These calculated values have been blurred a little, so none is exact.

For reference, the approximate r2SCAN energy of an interstitial in bulk Si relative to the main interface site for Cu (interstitial) at the boundary between the Si0.5Ge0.5 layer and the underlying Si(110) (1.19 x 10^14 cm^-2) (remark: the alloy is an ordered stand-in) is -0.02 eV.
In this work, the trap level Et − Ev (+1/0) for the v_La-Hf_La complex in hexagonal lanthana at the approximate PBE0 level is 1.21 eV.
For MoSeTe on HfS2 (remark: unreliable, as it has next to no gap; this method failed a lab check: barrier for holes), the approximate r²SCAN+rVV10 with HSE06 band edges valence band step from MoSeTe to HfS2 is -1.52 eV.
For Si on Zr's site next to Ti on Zr's site in monoclinic ZrO2 (P21/c), we find the approximate r2SCAN trap level Et − Ev (0/-1) to be 3.32 eV.
In approximate r2SCAN, the E_bind for Ca_Al (q = -1) + v_Al (q = -2) -> (Ca_Al–v_Al) (q = -3) (energy cost of separating the pair) associated with the v_Al-Ca_Al complex in w-aluminum nitride (remark: Ca_Al–v_Al can rearrange into a lower defect; v_Al can rearrange into a lower defect) is -0.3 eV.
In this work, the E_seg relative to the bulk for Se for Si in plane 2 (site 2, with 2 Ti and 3 Si as neighbours) at a contact of amorphous Ti0.50Si0.50 on Si, sample 14 at the approximate r²SCAN (VASP, relaxed, force limit: 0.01) level is about -2.1 eV.
Estimated conduction band step from RuP2 to Ba3SiO5 for I4/mcm Ba3SiO5(110) on Pnnm RuP2(010) (approximate r²SCAN+rVV10 with HSE06 band edges): about 2.01 eV.
For As hopping between interstitial positions in bulk 2H-tungsten disulfide (q = -1) (remark: In r2SCAN a form with the displaced host atom further from the guest, or the host further rearranged, lies up to 0.3 eV below the lowest compact form), approximate HSE06 gives the migration energy for two-dimensional diffusion in the (0 0 1) plane as 1.3 eV.
We report the approximate r2SCAN work of adhesion Wad for rigid separation for crystalline MoZn on amorphous Al2O3 with 2 O/nm² between them (remark: a learned potential made the glass) as about 2.11 J/m^2.
Q: What is the approximate r2SCAN E_rel (lowest found at r = 4.6 Å, q = 0, zero at the nearest pair) for the v_S-Mo_W complex in 2H-tungsten disulfide (P6_3/mmc)? A: about 0.0 eV.
In approximate r²SCAN+rVV10, the work per unit area to separate the interface into two free surfaces associated with Bi2Ti4O11 (100)/CaMg2As2 (0001) is 1.03 J/m^2.
When Mo in Ru at 900 K is treated with approximate r2SCAN, the grain boundary segregation energy for the lowest-energy site is -0.06 eV.
Estimated E(Ge site, interior of Ge) − E(main interface site) for the Ge/Si(111) heterostructure with an interfacial Ge or Si atom replaced by Ga (1.95 x 10^14 cm^-2) (approximate HSE06): about -0.1 eV.
According to approximate HSE06, the metastable trap depth Ec − Et (-1/-2) for the point defect v_In in IGZO (P2/m, ordered alloy structure) equals 1.48 eV.
In the case of migration of the Nb_Sn–v_Sn pair in rutile tin dioxide (q = -3), the highest transition state energy for dopant hopping from approximate r2SCAN is about 2.7 eV.
